Estimates, from a fitted model

# ML-estimated shear modulus [GPa]; ML-estimated mean atomic volume [Å³ per atom]; ML-estimated Young modulus [GPa]; ML-estimated Debye temperature [K]; ML-estimated bulk modulus K [GPa]
Sr3NaTaS6: 25.0 24 62 250 45
Sc₂Ge₀.₈Si₈.₂B₃₆C (Cm): 114 10.1 270 950 160
Ce₂Ho₂O₇ (cerium holmium oxide): 77 13.9 200 420 170
NbC₀.₉₆₀₃Si₀.₀₂₉₇ (Fm-3m): 198 11.1 460 770 290
La₀.₀₀₄₅Cr₀.₁₀₇₅Ti₀.₈₈₅O₀.₀₀₁₈ (lanthanum chromium titanium oxide): 40.6 17.0 110 340 110
ZrTcCl₈ (zirconium technetium chloride): 7.6 26 20 170 13
CdTlKICl₃: 7.6 32 20 130 16
InTiNb intermetallic: 55 18.7 150 300 130
Ta₂Nd₂Br₂O₇ (C2/m): 48.8 15.6 120 320 100
Zn₀.₈Cd₁.₂Si₀.₇₉Sn₀.₂Sb₀.₀₁: 30.1 21 78 260 63
Y₀.₅₃Zr₀.₄₇Fe₂ intermetallic: 57 15.8 150 380 120
Mg₂Ge₀.₄₄Fe₀.₅₄₄₅Ru₀.₀₀₅₅Bi₀.₀₁: 37.2 18.4 100 380 65
Gd0.95Tb0.05N0.967: 102 15.5 240 430 160
SiCoPt: 82 12.6 220 340 230
BaH₄SO₆: 12.9 11.4 33 290 34
Co₃Ni₇ intermetallic: 84 10.9 220 460 190